# Surrogate-model predictions (not simulated directly)

Task: estimate the ML-r²SCAN result for Mg8FeTi2 (P4/mmm, no. 123).
Answer: plasma frequency 2.8 eV

Task: estimate the ML-r²SCAN result for PdCu3As (P21/m).
Answer: plasma frequency 4.6 eV

Q: What does ML-r²SCAN give for Ir2ZrSc2 (P-3m1, no. 164)?
A: The plasma frequency is 4.0 eV.

Task: estimate the ML-r²SCAN result for Sc3RhCu2In3 (Immm).
Answer: plasma frequency 3.3 eV

Task: estimate the ML-r²SCAN result for MgGa6 (P4/mmm).
Answer: plasma frequency 8.4 eV

Q: What does ML-r²SCAN give for Ag2Ir3Nb (P4/mmm, no. 123)?
A: The plasma frequency is 5.4 eV.

Q: What does ML-r²SCAN give for In6Zn2MnZr2 (P4/mmm, no. 123)?
A: The plasma frequency is 3.8 eV.

Task: estimate the ML-r²SCAN result for Cu6Ga3Al5Mn2 (C2, no. 5).
Answer: plasma frequency 3.6 eV

Task: estimate the ML-r²SCAN, from the Fermi surface result for AlFe3Sc2 (R-3m, no. 166).
Answer: mean plasma frequency 2.7 eV

Task: estimate the ML-r²SCAN result for CoAl15HfLa9 (Pm, no. 6).
Answer: plasma frequency 1.8 eV

Task: estimate the ML-r²SCAN, from the Fermi surface result for In4Au2Li (Cmm2, no. 35).
Answer: mean plasma frequency 5.6 eV

Task: estimate the ML-r²SCAN result for Au4Zr (P4/ncc, no. 130).
Answer: plasma frequency 3.9 eV